1. HfMnCu3Au6 in P-3m1: ML-DFT-r2SCAN estimated band gap 0.00 eV
2. Hf4RhHg in P4/mmm, tetragonal: ML-DFT-r2SCAN estimated band gap 0.00 eV
3. Ti2NbVW2Zn in I4mm, tetragonal: ML-DFT-r2SCAN estimated band gap 0.00 eV
4. LaScIn2Ga4O12 in R32, rhombohedral: ML-DFT-r2SCAN estimated band gap 3.32 eV
5. Sc4GeN2S in P-6m2, hexagonal: ML-DFT-r2SCAN estimated band gap 0.00 eV
6. Cu2Pd2O3 in I41/amd, tetragonal: ML-r²SCAN+U estimated band gap 0.62 eV
7. BaCF in C2/m, monoclinic: ML-r²SCAN+rVV10 estimated band gap 3.66 eV
8. Cu5TeS4 in R3m, rhombohedral: ML-r²SCAN+rVV10 estimated band gap 0.00 eV